ML estimates for possibly hypothetical materials

- MgPdAl [Imma], interchange of one Al atom and one Pd atom, charge: 0: ML-DFT-r2SCAN defect formation energy E_form of a closely spaced antisite pair 1.2 eV
- Ga2GeBr2 [R-3m]: ML-r2SCAN+rVV10 predicted band gap E_g 0.8 eV
- Ta13.5Ti10.1Zr4P3.1O69.4 glass: ML-r2SCAN+rVV10 (remark: a learned potential made the glass) tensile modulus 95 GPa
- Ca3ZnTa2O9 [P-3m1]: ML-DFT-r2SCAN hole effective mass m_h* 1.5 mₑ
- La4Zn2InAl [R-3m]: ML-DFT-PBEsol B_0 51 GPa
- Hf4CuSi4 on a diamond(110) substrate: ML-r2SCAN with HSE06 band edges (remark: this method failed a lab check) φ_Bn 4.3 eV
- Rb2AmTe3O12 [R-3m]: ML-DFT-r2SCAN (remark: without LO-TO splitting) maximum zone-center phonon frequency (no LO-TO splitting) 819 cm^-1
- Ti7Pt3 [C2/m]: ML-DFT-r2SCAN plasma frequency ω_p 2.5 eV
- HfZrSe4 homobilayer: ML-r2SCAN+rVV10 (remark: this method failed a lab check) interlayer separation energy 0.29 J m-2
- NaNi2AlO6 [Cm]: ML-r2SCAN+U hole effective mass m_h* 5 mₑ
- Cu2ZrO5 [P-1]: ML-DFT-r2SCAN directionally averaged lattice thermal conductivity κ_l at 300 K for a monoisotopic composition (Peierls–Boltzmann equation, r2SCAN) 9 W/m-K
- cubic LaPt2(100)/orthorhombic Sb2Se3(100), fit 2: ML-r2SCAN+rVV10 with HSE06 band edges (remark: this method failed a lab check) φ_Bn 0.5 eV